Sc₄Cr₂O₉ (space group P1̄, No. 2) / ML-r²SCAN+U / bulk modulus 194 GPa
Y₂Au₄InGe₃ (space group P4̄m2, No. 115) / ML-DFT (r2SCAN) / bulk modulus 102 GPa
Ga₆Ge₂Ni (space group P1̄, No. 2) / ML-DFT (r2SCAN) / bulk modulus 69 GPa
Pd5IrSi (space group P4/mmm) / ML-DFT (r2SCAN) / bulk modulus 199 GPa
BaAgGaSn (space group Pmmm, No. 47) / ML-DFT (r2SCAN) / bulk modulus 43 GPa
Pt₆ZnSb (space group P6̄m2, No. 187) / ML-DFT (r2SCAN) / bulk modulus 220 GPa
Sc₃Hf₃Ru₈Bi₂ (space group Pm3̄m, No. 221) / ML-DFT (r2SCAN) / bulk modulus 185 GPa
LaScPdPt (space group Amm2) / ML-DFT (r2SCAN) / bulk modulus 95 GPa